Neural-network predictions for possibly hypothetical materials (not simulated directly)

We ran an ML model of the study of adsorption in HSE06+D4 (starting from r²SCAN's structures) on the (130) surface of Hf3CN (Cmcm) and found that its adsorption energy of sulfur from HSE06 with the D4 dispersion correction is -3.9 eV.

We ran ML-r2SCAN on monoclinic Y2Li5 (C2/c) and found that its estimated bandgap is 0.0 eV.

When the (11-21) face of hexagonal Mg6Hg2Bi (P-62m) is calculated with an ML model of the study of adsorption in HSE06+D4 (starting from r²SCAN's structures), the adsorption energy of hydrogen from HSE06 with the D4 dispersion correction is -0.3 eV.

When ScF3(110) on a Ba3As2O8(01-12) substrate is calculated with ML-r²SCAN+rVV10 with HSE06 band edges, the band offset VBM(ScF3) − VBM(Ba3As2O8) is -3.0 eV.

We ran ML-r²SCAN+rVV10 with HSE06 band edges on Cu(001) on top of M′-fergusonite-type YTaO4(010) and found that its Φ_Bn is 1.0 eV.

We ran ML-HSE06 on a Ge_P center in hexagonal SrIn2P2 (P63/mmc) (remark: further charges may be stable) and found that its (-/0) defect level above the top of the valence band is 0.0 eV.

When a Vac_Bi center in rhombohedral BiRh3(InO3)4 (R32) (in the growth that favours it most) is calculated with ML-r²SCAN with HSE06 band edges (remark: further charges may be stable), the E_form (E_F at midgap) is 0.9 eV.

When glassy gallium-antimony-selenium (15 at.% Ga, 21 at.% Sb and 64 at.% Se) is calculated with ML-r²SCAN+rVV10 (remark: a learned potential made the glass), the density is 5.0 g/cm3.

We ran ML-r²SCAN+U on the (10-14) face of rhombohedral CaGeO3 (R-3) and found that its E_surf is 0.9 J/m2.

When orthorhombic MgGeF6 (Pmn21) is calculated with ML-HSE06, the clamped-ion dielectric permittivity ε(∞) is 2.0.

We ran ML-r2SCAN on W2O3(SbO4)2 (P21/m) and found that its electron effective mass is 0.8 mₑ.

We ran ML-r²SCAN+rVV10 on the (001) face of tetragonal Al2GeTe (I-42d) (from the bulk band edges) and found that its valence band maximum below the vacuum level is 5.2 eV.

We ran ML-r2SCAN on the (111) face of orthorhombic ErMnCoGe2 (Cmme) and found that its E_surf is 1.4 J/m2.

When glassy germanium-arsenic-antimony-tellurium-selenium (10 at.% Ge, 15 at.% As, 14 at.% Sb, 50 at.% Te and 11 at.% Se) is calculated with ML-HSE06 (remark: a learned potential made the glass), the estimated E_gap (excl. tail states) is 1.4 eV.

We ran ML-HSE06 on orthorhombic Ca2ScInO5 (Pnma) and found that its estimated bandgap is 4.0 eV.

When orthorhombic Dy3Pd3Zn8 (Immm) is calculated with ML-r2SCAN (remark: 4f levels left out), the estimated bandgap is 0.0 eV.

We ran ML-r²SCAN+rVV10 on glassy barium-arsenic-tellurium-sulfur (22 at.% Ba, 34 at.% As, 23 at.% Te and 21 at.% S) (remark: a learned potential made the glass) and found that its E-modulus is 24 GPa.

When the (010) face of orthorhombic BiAsO3 (P21212) is calculated with ML-r2SCAN, the energy of hydrogen adsorption with the regularized-restored SCAN (r²SCAN) functional is 1.0 eV.

When amorphous SiO2/HfO2 with a mixed-oxide dipole layer (50% Sc, 50% V) is calculated with ML-r2SCAN (remark: a learned potential made the glass; this method failed a lab check; the HfO2 is largely crystalline), the shift in threshold voltage is -0.16 V.

When tetragonal Co2ScAuO6 (P4/m) is calculated with ML-GW (G₀W₀@r²SCAN), the estimated bandgap is 1.5 eV.

When monoclinic Cs2Cu2CdCl6 (P21/c) is calculated with ML-r²SCAN+rVV10, the electron effective mass is 0.4 mₑ.

We ran ML-r²SCAN+rVV10 on a SnO2(110)/CuInS2(110) stack (remark: this method failed a lab check) and found that its work of interfacial separation is 1.0 J/m2.

When tetragonal Sc3Zn2In (P4/mmm) is calculated with ML-r2SCAN, the bulk resistivity at room temperature is 31 micro-ohm cm.

When SrO2(001) on a Ta3N5(001) substrate is calculated with ML-r²SCAN+rVV10 with HSE06 band edges, the band offset VBM(SrO2) − VBM(Ta3N5) is -1.1 eV.

When SrSi2 (P-3m1) is calculated with ML-r2SCAN, the bulk resistivity at room temperature is 29 micro-ohm cm.

We ran ML-r²SCAN+rVV10 on tetragonal Mg2CoH5 (P4/nmm) and found that its effective mass of holes is 1.5 mₑ.

We ran ML-HSE06 on the (111) face of monoclinic Zn2BeO3 (C2/c) (from the bulk band edges) and found that its valence band maximum below the vacuum level is 6.7 eV.

When the Ru(Se) alloy at 900 K is calculated with ML-r2SCAN, the grain boundary segregation free energy is -1.2 eV.

We ran ML-r2SCAN on the (101) face of triclinic Sr3Mg8Cr(MoO4)8 (P-1) and found that its E_surf is 1.0 J/m2.

When orthorhombic LiCa2C3F (Amm2) is calculated with ML-r2SCAN, the E_f is -1.1 eV per atom.

When the Cu(Se) alloy at 650 K is calculated with ML-r2SCAN, the grain boundary segregation free energy is -0.8 eV.

When a Vac_Mg center in monoclinic Dy2MgS4 (C2/m) is calculated with ML-r²SCAN with HSE06 band edges (remark: further charges may be stable; 4f levels left out), the (-/0) defect level above the top of the valence band is 0.6 eV.